According to ML-r²SCAN, amorphous gallium magnesium oxynitride (Ga0.74Mg0.26O1.27N0.067) (remark: a learned potential made the glass) has a static k value of 11.0.
At the ML-r²SCAN level, amorphous Nb30La27W26Ti17 oxide (remark: a learned potential made the glass) shows a static k value of 18.2.